Learned estimates of DFT results for known or invented materials (not simulated directly)

ML-r2SCAN+rVV10 run on YKCl4 [P2/c, No. 13] finished: estimated energy gap = 5.34 eV
ML-r2SCAN+U run on FeK4O3 [Cc, No. 9] finished: estimated energy gap = 1.98 eV